Values estimated by a neural network for materials that may not exist (not simulated directly)

## BiTbCaSrO6(111) surface (P-1)
ML-r2SCAN meta-GGA results
surface energy σ: 1.14 J/m2

## amorphous Fe-B-Zr (14 at.% B and 11 at.% Zr, balance Fe)
ML-r2SCAN meta-GGA results
remark: a learned potential made the glass
formation energy: 0.02 eV atom⁻¹

## amorphous Si42Al37Y21 oxide
ML-r²SCAN+rVV10 results
remark: a learned potential made the glass
volumetric mass density: 3.24 g/cm^3

## RaMg2Pt (Cmcm)
ML-r²SCAN+rVV10 results
modulus of rigidity (G): 19.2 GPa

## orthorhombic AuSn4 (010) deposited on hexagonal Sr (10-10), coincidence cell 4
ML-r²SCAN+rVV10 results
remark: this method failed a lab check
work per unit area to separate the interface into two free surfaces: 1.74 J/m2

## ZnMg3O4 (C2/m)
ML-r2SCAN meta-GGA results
bulk elastic modulus: 172 GPa

## Zr2U3Sc(10-13) surface (P-62m)
ML-r2SCAN meta-GGA results
work function φ: 3.46 eV

## amorphous SiO2–HfO2 dielectric stack incorporating a layer of Ba–In–O with cation fractions of 50% Ba and 50% In
ML-r2SCAN meta-GGA results
remark: a learned potential made the glass; this method failed a lab check; the HfO2 is largely crystalline
change in threshold voltage: -0.909 V

## NdGaTe2 (P21/m)
ML-r²SCAN+rVV10 results
remark: without LO-TO splitting
highest-frequency Γ mode without LO–TO splitting: 192 cm⁻¹

## amorphous Zn-W-Ga-O (cation ratio Zn:W:Ga = 83:11:6)
ML-r²SCAN+rVV10 results
remark: a learned potential made the glass
volumetric mass density: 5.90 g/cm^3

## BeRuZrSi (F-43m), Li_Be
ML-HSE06 hybrid DFT results
remark: further charges may be stable
transition level ε(0/1-) measured from the VBM: 0.01 eV

## orthorhombic MoP2 (111) deposited on cubic Na2Se (111)
ML-r²SCAN+rVV10 results
remark: this method failed a lab check
work per unit area to separate the interface into two free surfaces: 0.49 J/m2

## Li2Yb5O13B3 (I4cm)
ML-HSE06 hybrid DFT results
estimated E_g: 4.51 eV

## CsB4O6 (P-3)
ML-r2SCAN meta-GGA results
hole effective mass m_p*: 4.4 mₑ

## a-SiO2 with a Ni3Be overlayer
ML-r2SCAN meta-GGA results
remark: a learned potential made the glass
unrelaxed work of separation: 1.03 J/m2

## Ca0.5Pb0.5HfO3/SrHfO3 on SrHfO3(001)
an ML model of a dielectric-dependent hybrid+SOC results
remark: this method failed a lab check
hole barrier from Ca0.5Pb0.5HfO3 into SrHfO3: 1.44 eV

## junction between In0.5Ga0.5As0.9375Sb0.0625 and In0.8125Ga0.1875P0.75Sb0.25 on InP(001)
ML-HSE06+SOC results
remark: this method failed a lab check
hole barrier from In0.5Ga0.5As0.9375Sb0.0625 into In0.8125Ga0.1875P0.75Sb0.25: -0.01 eV

## Pnma PtSi(011) on Fm-3m Li2Se(111)
ML-r²SCAN+rVV10 with HSE06 band edges results
remark: this method failed a lab check
electron Schottky barrier: 1.81 eV

## TiC (100) contact to BiOCl monolayer
ML-r²SCAN+rVV10 results
unrelaxed work of separation W_sep: 0.33 J/m2

## PdCa7Sr8O16 (P-1)
ML-r2SCAN meta-GGA results
modulus of rigidity (G): 63 GPa

## Mn8Ta3Sc (P3m1)
ML-r2SCAN meta-GGA results
estimated E_g: 0.00 eV

## BiIn3AuNa(132) surface (Cmcm)
ML-r2SCAN meta-GGA results
work function φ: 3.79 eV

## TaFr2OI5 (I4mm)
ML-r²SCAN+rVV10 results
estimated E_g: 1.34 eV

## Sn2AgAcSr3O9 (P1), Ag_i
ML-r²SCAN with HSE06 band edges results
remark: further charges may be stable
transition level ε(1+/0) measured from the VBM: 2.60 eV